ML-r²SCAN gives a (110) slab of tetragonal Gd₂MoO₆ in P4₂/mnm (from the bulk band edges) an ionisation energy of 6.73 eV.
ML-r²SCAN predicts that the (121) surface of Tm2Sc6Al2SiO17 in Pcca (from the bulk band edges) (remark: 4f levels left out) has an ionisation energy of 6.98 eV.
ML-r²SCAN+rVV10 predicts that the (10-14) surface of Ta2(OH)3Cl in R-3m (from the bulk band edges) has an ionisation energy of 6.62 eV.
ML-HSE predicts that a (11-1) slab of monoclinic Ca₅Si₂N₆ in C2/m (from the bulk band edges) has an ionisation energy of 3.17 eV.